Properties predicted by machine learning for materials that may not exist

crystal; method; remark; result
Ge25Se16S59 glass; ML-hybrid DFT (HSE06); a learned potential made the glass; predicted energy gap excluding band tails 2.96 eV
(SiO2)0.556(Ta2O5)0.235(TiO2)0.21 glass; ML-hybrid DFT (HSE06); a learned potential made the glass; predicted band gap including tail states 4.72 eV
amorphous Mg48Si36Sr16 oxynitride with 22% N; ML-DFT (r2SCAN); a learned potential made the glass; predicted band gap including tail states 3.09 eV
Ge11As23Te66 glass; ML-hybrid DFT (HSE06); a learned potential made the glass; predicted energy gap excluding band tails 1.32 eV
Ge33Si22Te41S4 glass; ML-hybrid DFT (HSE06); a learned potential made the glass; predicted energy gap excluding band tails 1.47 eV
amorphous Ge62Ti27Mg11 oxide; ML-hybrid DFT (HSE06); a learned potential made the glass; predicted band gap including tail states 4.48 eV
amorphous As58Mg42 oxide; ML-hybrid DFT (HSE06); a learned potential made the glass; predicted band gap including tail states 4.55 eV
amorphous As33Ga8Sb6Se53; ML-hybrid DFT (HSE06); a learned potential made the glass; predicted energy gap excluding band tails 2.04 eV